Machine-learning estimates for real and hypothetical materials.

| compound | symmetry | system | theory | remark | transition level above valence band (0/-1) [eV] |
|---|---|---|---|---|---|
| ordered SrSn0.5Ge0.5P2 | Pmn2_1, #31 | substitutional carbon on the phosphorus site (C_P) | ML-HSE | further charges may be stable | 0.47 |
| Ge3TiO8 | I-42m, #121 | titanium-on-germanium antisite defect (Ti_Ge) | ML-DD-RSH-CAM | further charges may be stable | 5.30 |